Estimates, from a fitted model

compound | ML-estimated band gap [electron-volts]
Bi2EuO4Br0.85I0.15 = 2.00
KYTe2O8 = 3.32
K9SbTe4Se5 = 1.52
GaO0.06P0.94 = 2.05
Mg2SiS4 = 4.27
Ga0.76In0.24As0.134Sb0.866 = 0.52
Zn0.75Hg0.25S = 2.41
GaAgSO (R-3m) = 2.31
In4BiSbSe6 = 1.04
Te0.03C4Cl2O2.97 (Pbca) = 3.41
Al0.56Ga0.44P = 2.39
HoCuSnSe3 = 1.17
AgCr0.7S2Y0.3 = 1.04
InSb2Se4Cl = 1.37
CsPO2 (Pbca) = 5.35
GaAgIr2S5 = 1.22
Ge0.99Al0.01O2 = 4.83
GaAgSi3S8 = 3.28
CsLu2Tl0.18Cu2.82Se5 = 1.54
La0.6Si0.4N0.94 = 2.58
Li1.8Na0.2Mn3FeO8 = 1.31
KP0.8As0.2PbS4 = 2.47
Mo2C2NF3 = 1.88
Na2Ba(SiS3)2 (Cc) = 3.77